Estimated by a model fitted to DFT

compound; space group; case; method; remark; result
4H-SiC; P63mc; complex of a Si atom occupying a C site and Sn in place of one C atom; ML-predicted HSE06; -; binding energy of the +1 complex 0.38 eV
wurtzite AlN; -; complex of As on the N sublattice and Si substituting for N at nearest-neighbour separation; surrogate HSE06; shallow levels aren't counted; ε(+5/+3) above the valence band maximum 0.01 eV
wurtzite GaN; P63mc; substitutional P on the N site next to Mn substituting for Ga; surrogate HSE06; -; binding energy (Fermi level at the valence band's top) 0.68 eV
m-HfO2; -; nearest-neighbor pair of an extra, interstitial Cr atom and a N atom occupying an O site; ML-predicted HSE06; shallow levels aren't counted; transition level below conduction band (-2/-3) 0.05 eV
zinc-blende AlAs; F-43m; substitutional oxygen on the arsenic sublattice paired with phosphorus in place of one arsenic atom; ML-predicted HSE06; shallow levels aren't counted; +1/-1 charge-state transition energy above the VBM 1.29 eV
CuAu-I ordered InGaAs2; P-4m2; complex of a manganese atom occupying an indium site and interstitial iron, an ordered alloy; ML-estimated HSE06; -; reaction energy gain for Mn_In(-1) + Fe_i(+1) → Mn_In–Fe_i(0) 0.81 eV
SiGe; F-43m; C migration by the interstitial mechanism, ordered zinc-blende, charge -1; surrogate r2SCAN; -; rate-limiting migration barrier 0.74 eV
HfZrO4; Pc; interstitial C atom and Sr occupying one Zr site side by side, an ordered alloy; estimated HSE06; shallow levels aren't counted; distance of the +3/+2 level below the conduction band 5.22 eV
InGaZnO4; P2/m; Li substituting for In paired with Mg substituting for In at nearest-neighbour distance, an ordered alloy; ML-HSE06; -; binding energy for Li_In(-2) + Mg_In(-1) → Li_In–Mg_In(-3) -0.73 eV
hexagonal La2O3; P-3m1; Sr on the La site next to a Na atom at an interstitial site; ML-predicted HSE06; -; stabilization energy of the pair in Sr_La(0) + Na_i(+1) → Sr_La–Na_i(+1) 0.23 eV
bixbyite In2O3; -; nearest-neighbor pair of S at an O site and K on the In site; estimated HSE06; shallow levels aren't counted; +2/0 level relative to the VBM 1.73 eV
tetragonal strontium titanate; No. 140; vanadium interstitial paired with an O antisite on the Ti site; surrogate HSE06; shallow levels aren't counted; (-1/-2) CTL above the VBM 3.08 eV
zinc-blende BAs; -; P_B substitutional defect with one Ga atom in place of a host B atom as its nearest neighbour; ML-predicted HSE06; -; binding energy for Ga_B(0) + P_B(0) → Ga_B–P_B(0) 0.11 eV
zinc-blende GaAs; -; Cd_Ga-Cl_i pair; ML-estimated HSE06; shallow levels aren't counted; E_C − ε(-1/-2) 0.3 eV
bulk hexagonal BN; -; complex of Al at a B site and a Sn atom occupying a B site; surrogate HSE06; shallow levels aren't counted; +1/-1 level relative to the VBM 3.32 eV
zircon, ZrSiO4; -; Ti on Zr's site next to interstitial F; estimated HSE06; -; pair binding energy for a Fermi level at the valence band's top 0.17 eV